Estimates from a network trained on simulations for known or invented materials

Calculations on the (140) surface of VWB2 (Amm2) with ML-r2SCAN yield a surface energy σ of 3.3 J m-2.

Calculations on Er2GaS (Cmcm) with ML-PBEsol with spin–orbit coupling yield an electron-phonon resistivity at 300 K of 41 μΩ-cm.